# Approximate values from a learned model (not simulated directly)

TiRh4SnGe2 (space group I4/mmm) by ML-r²SCAN → shear modulus G 61 GPa
Pr₄NiSn₂Pd₃O₁₇ (space group P-3m1) by ML-r²SCAN → shear modulus G 83 GPa
ZrMoB₂ (space group Pnma) by ML-r²SCAN → shear modulus G 175 GPa
HgS2 (space group C2/c) by ML-r²SCAN → shear modulus G 10.9 GPa
Ba3MgMn2FeO10 (space group I4mm) by ML-r²SCAN → shear modulus G 77 GPa
V2H3S2Cl3 (space group P43) by ML-r2SCAN+U → shear modulus G 9.7 GPa
Y₂AuIn₃ (space group Pmm2) by ML-r²SCAN → shear modulus G 38.8 GPa
Hf2Cd2I (space group P-3m1) by ML-r²SCAN → shear modulus G 20.6 GPa